Properties predicted by machine learning for possibly hypothetical materials

formula  space group  theory  optical dielectric constant (real part, 633 nm)
Sn3MnPt12  #123  ML-r2SCAN meta-GGA  6.4
Ni9Pr2Sb3P4  #62  ML-r2SCAN meta-GGA  -0.5
PtIrLa2Si4  #38  ML-r2SCAN meta-GGA  0.4
Al2BaLa6  #71  ML-r2SCAN meta-GGA  -9.1
AuPtPd4Bi2Ag4  #12  ML-r2SCAN meta-GGA  -7.0
PtHf4N2  #63  ML-r2SCAN meta-GGA  -0.6
Sn2Al3ScY6  #2  ML-r2SCAN meta-GGA  -0.1
InZnTe  #7  ML-r2SCAN+rVV10  9.9
Bi8Zn3Pr2La6Ca2  #10  ML-r2SCAN meta-GGA  9.9
PtMn3Mg2Dy  #5  ML-r2SCAN meta-GGA  -3.4
PtTiMnGe  #6  ML-r2SCAN meta-GGA  6.6
AuIr4In5  #123  ML-r2SCAN meta-GGA  -4.5